Output of a DFT surrogate for known or invented materials (not simulated directly).

| compound | symmetry | functional | mh [m_e] |
|---|---|---|---|
| Ca2SnSF10 | I-43m | ML-r2SCAN | 14.1 |
| BiMoWO10 | P21/m | ML-r2SCAN+rVV10 | 5.0 |